Machine-learning estimates, not calculations

estimated hybrid DFT (HSE06) gives cobalt incorporated on the carbon sublattice paired with tellurium incorporated on the carbon sublattice in 4H-SiC (P6_3mc, No. 186) (remark: shallow levels aren't counted) a trap level Et − Ev (3+/2+) of 0.55 eV.

ML-hybrid DFT (HSE06) gives silicon incorporated on the indium sublattice paired with an interstitial carbon atom in cubic In2O3 (remark: shallow levels aren't counted) a trap level Et − Ev (5+/3+) of 1.17 eV.

ML-estimated hybrid DFT (HSE06) predicts that Ti on Zr's site next to W on Hf's site in HfZrO4 (Pc) (an ordered alloy) (remark: shallow levels aren't counted) has a trap level Et − Ev (0/1−) of 3.8 eV.

estimated hybrid DFT (HSE06) predicts that niobium incorporated on the gallium sublattice paired with strontium incorporated on the gallium sublattice in As1 Ga1 (remark: shallow levels aren't counted) has a trap level Et − Ev (0/1−) of 1.02 eV.

surrogate hybrid DFT (HSE06) predicts that boron incorporated on the zinc sublattice paired with an interstitial fluorine atom in O1 Zn1 (remark: shallow levels aren't counted) has a trap level Et − Ev (1+/0) of 0.4 eV.

ML-estimated hybrid DFT (HSE06) predicts that boron incorporated on the zirconium sublattice paired with beryllium incorporated on the zirconium sublattice in tetragonal O4 Si1 Zr1 (I4_1/amd, No. 141) (remark: shallow levels aren't counted) has a trap level Et − Ev (2−/3−) of 1.98 eV.

estimated hybrid DFT (HSE06) gives silicon incorporated on the aluminum sublattice paired with tellurium incorporated on the nitrogen sublattice in Al1 N1 (remark: shallow levels aren't counted) a trap level Et − Ev (1+/0) of 4.31 eV.

ML-hybrid DFT (HSE06) predicts that arsenic incorporated on the gallium sublattice paired with iron incorporated on the gallium sublattice in beta-Ga2O3 (remark: shallow levels aren't counted) has a trap level Et − Ev (0/1−) of 3.74 eV.

ML-predicted hybrid DFT (HSE06) predicts that nitrogen incorporated on the oxygen sublattice paired with an interstitial nickel atom in monoclinic HfO2 (remark: shallow levels aren't counted) has a trap level Et − Ev (3+/2+) of 1 eV.

ML-predicted hybrid DFT (HSE06) gives antisite arsenic on the boron sublattice paired with a boron-site vacancy in cubic BAs (F-43m, No. 216) (remark: shallow levels aren't counted) a trap level Et − Ev (0/1−) of 0.85 eV.

ML-hybrid DFT (HSE06) gives C on La's site next to interstitial Cu in hexagonal La2O3 (P-3m1) (remark: shallow levels aren't counted) a trap level Et − Ev (2+/0) of 3.71 eV.

estimated hybrid DFT (HSE06) predicts that zirconium incorporated on the copper sublattice paired with an interstitial hydrogen atom in cuprite Cu2O (remark: shallow levels aren't counted) has a trap level Et − Ev (1+/0) of 0.65 eV.

ML-predicted hybrid DFT (HSE06) gives aluminum incorporated on the tin sublattice paired with iodine incorporated on the oxygen sublattice in tetragonal rutile SnO2 (remark: shallow levels aren't counted) a trap level Et − Ev (2+/1+) of 0.96 eV.

ML-estimated hybrid DFT (HSE06) predicts that interstitial Fe next to interstitial N in diamond-cubic Ge (Fd-3m) (remark: shallow levels aren't counted) has a trap level Et − Ev (1+/0) of 0.36 eV.

ML-hybrid DFT (HSE06) gives iron incorporated on the silicon sublattice paired with hafnium incorporated on the silicon sublattice in β-Si3N4 (remark: shallow levels aren't counted) a trap level Et − Ev (1−/2−) of 3.73 eV.

surrogate hybrid DFT (HSE06) predicts that potassium incorporated on the boron sublattice paired with manganese incorporated on the boron sublattice in cubic BN (remark: shallow levels aren't counted) has a trap level Et − Ev (1+/0) of 1.35 eV.

ML-hybrid DFT (HSE06) predicts that gallium incorporated on the phosphorus sublattice paired with an interstitial chromium atom in In1 P1 (remark: shallow levels aren't counted) has a trap level Et − Ev (2+/1+) of 0.27 eV.

ML-predicted hybrid DFT (HSE06) predicts that Hf on Al's site next to Sn on Al's site in alpha-Al2O3 (R-3c) (remark: shallow levels aren't counted) has a trap level Et − Ev (2+/0) of 4.84 eV.

ML-predicted hybrid DFT (HSE06) gives sulfur incorporated on the oxygen sublattice paired with zinc incorporated on the zirconium sublattice in monoclinic ZrO2 (remark: shallow levels aren't counted) a trap level Et − Ev (4+/2+) of 1.46 eV.

ML-hybrid DFT (HSE06) gives Lu on W's site next to a vacancy of W in 2H-WS2 (P63/mmc) (remark: shallow levels aren't counted) a trap level Et − Ev (2−/3−) of 1.31 eV.

surrogate hybrid DFT (HSE06) predicts that Ge on Mg's site next to P on Mg's site in MgO (Fm-3m) (remark: shallow levels aren't counted) has a trap level Et − Ev (3+/1+) of 3.7 eV.

ML-estimated hybrid DFT (HSE06) predicts that scandium incorporated on the silicon sublattice paired with an interstitial iron atom in α-quartz SiO2 (remark: shallow levels aren't counted) has a trap level Et − Ev (0/1−) of 5.41 eV.

ML-hybrid DFT (HSE06) predicts that interstitial F next to interstitial Fe in diamond cubic Si (Fd-3m) (remark: shallow levels aren't counted) has a trap level Et − Ev (2+/1+) of 0.1 eV.

ML-hybrid DFT (HSE06) predicts that arsenic incorporated on the gallium sublattice paired with beryllium incorporated on the gallium sublattice in Ga1 N1 (remark: shallow levels aren't counted) has a trap level Et − Ev (1+/1−) of 2.92 eV.

estimated hybrid DFT (HSE06) gives gallium incorporated on the oxygen sublattice paired with tin incorporated on the yttrium sublattice in bixbyite Y2O3 (remark: shallow levels aren't counted) a trap level Et − Ev (2+/1+) of 2.79 eV.

ML-predicted hybrid DFT (HSE06) predicts that sodium incorporated on the titanium sublattice paired with an interstitial fluorine atom in rutile (TiO2) (remark: shallow levels aren't counted) has a trap level Et − Ev (2−/4−) of 1.14 eV.

ML-hybrid DFT (HSE06) predicts that carbon incorporated on the sulfur sublattice paired with molybdenum incorporated on the zinc sublattice in zinc-blende ZnS (remark: shallow levels aren't counted) has a trap level Et − Ev (1+/0) of 0.72 eV.

surrogate hybrid DFT (HSE06) predicts that beryllium incorporated on the tin sublattice paired with yttrium incorporated on the tin sublattice in alpha-SnO (remark: shallow levels aren't counted) has a trap level Et − Ev (0/1−) of 0.32 eV.

surrogate hybrid DFT (HSE06) predicts that Cu on W's site next to Ti on W's site in 2H-WSe2 (P63/mmc) (remark: shallow levels aren't counted) has a trap level Et − Ev (0/1−) of 0.2 eV.

ML-hybrid DFT (HSE06) predicts that silicon incorporated on the scandium sublattice paired with tantalum incorporated on the scandium sublattice in cubic Sc2O3 (remark: shallow levels aren't counted) has a trap level Et − Ev (1+/0) of 4.86 eV.